A fitted model's guesses for known or invented materials

With ML-r2SCAN+U, we obtain for MnZn3O4 [I-42m] an E_form of -1.7 eV per atom.
With ML-DFT (r2SCAN), we obtain for Co3Mg2O8 [P-1] an E_form of -1.6 eV per atom.